Estimated by a model fitted to DFT

Crystal; Method; Work of separation W_sep [J m⁻²]
hexagonal ZrB2(11-20) on an orthorhombic HfGe2(010) substrate; ML-estimated r2SCAN+rVV10; 3.25